Output of a DFT surrogate for known or invented materials.

Crystal	Symmetry	Case	Theory	Remark	Result
CeCTc	Imma	(010) surface	ML-r2SCAN	-	surface energy 1.50 J/m2
NaNb3O8	Pnc2	-	ML-HSE06	-	predicted band gap 4.18 eV
Pt3Ag on amorphous ZrO2	-	-	ML-r2SCAN	a learned potential made the glass	unrelaxed work of separation 1.21 J/m²
Ca4NiS5	I4, no. 79	-	ML-r2SCAN	-	predicted band gap 1.41 eV
HfTe2–1L MoTe2 interface	-	-	ML-r²SCAN+rVV10	-	unrelaxed work of separation 0.27 J/m²
AgTc2(AsO4)3 (21-31) surface	R-3c, no. 167	from the bulk band edges	ML-HSE06	-	ionization potential 7.26 eV
Sr3ThHgTe4S (0 0 1) surface	P-1, no. 2	-	ML-r²SCAN+rVV10	-	ionization potential 4.94 eV
Sb	R-3m	dilute V solute	ML-r²SCAN+rVV10	-	heat of solution from its element 1.04 eV
Hf6ScAlN10	P21/m, no. 11	-	ML-r2SCAN	-	static dielectric constant 41.1
Sb3SnO7	C2221, no. 20	-	ML-HSE06	-	predicted band gap 0.00 eV
β-In0.25Al0.75GaO3/β-Al0.5In0.25Ga1.25O3 heterojunction, coherently strained to (−201)-oriented β-Al0.5Ga1.5O3	-	-	an ML model of a dielectric-dependent hybrid + spin-orbit coupling	this method failed a lab check	electron barrier from the first layer into the second -0.25 eV
amorphous Zr92La8 oxide	-	-	ML-r²SCAN with HSE06's shift	a learned potential made the glass; this method failed a lab check	predicted Tauc gap 5.10 eV
Mg3In	P-1, no. 2	neutral Mg vacancy defect (Vac_{Mg}), Mg-rich	ML-r2SCAN	-	formation energy 0.36 eV
Ca2ZrMoO6	P21/c, no. 14	-	ML-HSE06	-	predicted band gap 1.51 eV
BaF2(110)/Sc(0001) interface	-	-	ML-r²SCAN+rVV10	this method failed a lab check	work of separation 0.82 J/m²
Mg4As2O	I4/mmm	(001) surface	ML-r²SCAN+rVV10	-	surface energy 0.79 J/m2